Properties predicted by machine learning for real and hypothetical materials

[ML-r2SCAN+rVV10] Ca2P2Se6 [P2_1/c, no. 14]: elastic stiffness constant C44 = 20.0 GPa
[ML-r2SCAN+rVV10] NaMgAs [P4/nmm, no. 129]: elastic stiffness constant C44 = 19.8 GPa
[ML-r2SCAN] PdCu2Au9 [P4/mmm, no. 123]: elastic stiffness constant C44 = 37.0 GPa
[ML-r2SCAN+U] BaNb3(BO3)4 [P1, no. 1]: elastic stiffness constant C44 = 47.1 GPa
[ML-r2SCAN] Au5InGe [P4/mmm, no. 123]: elastic stiffness constant C44 = 22.7 GPa
[ML-r2SCAN] Sc2Al4Co3Ru3 [P4/mmm]: elastic stiffness constant C44 = 93.1 GPa
[ML-r2SCAN] Sr2Pt3O9 [I4mm]: elastic stiffness constant C44 = 45.3 GPa
[ML-r2SCAN] Y4Au2ON [P-3m1, no. 164]: elastic stiffness constant C44 = 45.0 GPa
[ML-r2SCAN] Ti4CuSb [P6_3cm, no. 185]: elastic stiffness constant C44 = 61.0 GPa
[ML-r2SCAN] Y2Cu2SiB3Rh2C2 [P1, no. 1]: elastic stiffness constant C44 = 75.1 GPa
[ML-r2SCAN] Ba5As2O2 [C2/m]: elastic stiffness constant C44 = 15.8 GPa
[ML-r2SCAN+rVV10] Hf2Al2V3S14 [P-1]: elastic stiffness constant C44 = 18.5 GPa
[ML-r2SCAN] ordered Zr2CTe0.5Se0.5 [P-6m2, no. 187]: elastic stiffness constant C44 = 116.3 GPa
[ML-r2SCAN] PrOCl [P4/nmm, no. 129]: elastic stiffness constant C44 = 35.4 GPa
[ML-r2SCAN] Hf2PdGa3 [P6_3/mmc, no. 194]: elastic stiffness constant C44 = 78.1 GPa
[ML-r2SCAN] CrMn6S12 [C2/m, no. 12]: elastic stiffness constant C44 = 32.0 GPa
[ML-r2SCAN] Ti2Mn5Ga2Fe6Pd2 [P3m1, no. 156]: elastic stiffness constant C44 = 46.4 GPa
[ML-r2SCAN] Ga2MgAu4Ni [R-3m]: elastic stiffness constant C44 = 16.7 GPa
[ML-r2SCAN] Sc6GaAs3 [P2_1/m, no. 11]: elastic stiffness constant C44 = 49.8 GPa
[ML-r2SCAN] Sc3Co2Ru [P4/mmm]: elastic stiffness constant C44 = 56.1 GPa
[ML-r2SCAN] BaSi2O2N2 [P2_12_12_1, no. 19]: elastic stiffness constant C44 = 54.4 GPa
[ML-r2SCAN+rVV10] BeHg2Cd2Se5 [I-4m2, no. 119]: elastic stiffness constant C44 = 23.9 GPa
[ML-r2SCAN] CrSi6S12 [C2/m, no. 12]: elastic stiffness constant C44 = 9.4 GPa
[ML-r2SCAN+rVV10] VBi3S8 [Cmcm, no. 63]: elastic stiffness constant C44 = 11.5 GPa